Estimates, from a fitted model

# ML-estimated band gap energy [eV]; ML-estimated bulk modulus [GPa]; ML-estimated enthalpy of formation [eV/at.]
BiLuFe₂O₆ 1.77 150 -2.1
Ag₂Ge₀.₉Sn₀.₁S₃ 1.93 52 -0.31
AuCuGa₂S₄ 2.12 84 -0.65
CuAl₀.₉Ga₀.₁O₂ 3.36 190 -2.3
FeSb0.04As3.96 0.21 110 -0.18
Cs₂FeBr₅ 1.92 12.8 -1.4
NaBiSeO 1.09 49.1 -1.1
Cu0.8Zn0.2WO4 2.51 131 -1.8
SiO₀.₇S₀.₃ 2.50 33.9 -1.5
ZnAgSbSe₃ 1.34 34.3 -0.39
Cs₃Ga₃Si₇S₂₀ 3.75 23.7 -1.1
Ti₃ZnSb₆MoO₂₅ 3.29 123 -2.0
CaAgN 1.09 86 -0.49
Ag₆GeSeO₈ 1.49 83 -0.68
P-1 MnSC3O3 3.57 25.3 -0.9
Cc Rb₂Ga₂GeS₆ 3.24 22.3 -1.1
CaPd₂.₂Ni₀.₈O₄ 0.30 184 -1.5
Ba₃ErS₄Cl 3.42 45.6 -2.5
Ga₀.₈Cu₀.₅S₃.₂ 2.10 34.2 -0.47
EuTeS₃ 1.17 37.3 -1.1
P6₃mc NaGeP 1.22 43.5 -0.37
Na₂Ga₂GeSe₆ 2.57 23.6 -0.8
TbLa₀.₀₅Sc₀.₉₅O₃ 5.64 180 -3.9
V₂Co₀.₃₅Ni₂.₆₅O₈ 2.09 139 -1.9
I-42m CdGeK₂O₄ 3.68 54 -1.9
Ge₀.₆C₀.₄ 1.83 159 0.19
Sn₄Ge₃S₉Cl₂ 2.16 23.4 -0.56
Te₀.₅Ga₁.₅Os 0.31 128 -0.19
Hg₀.₁Ba₀.₉GdCuTe₃ 1.27 38.6 -1.4
BaYAgTe2.88O0.12 1.49 39.0 -1.5
Mg₂In₂Te₅ 1.65 28.4 -0.68
KGdNiF6 5.59 61 -3.4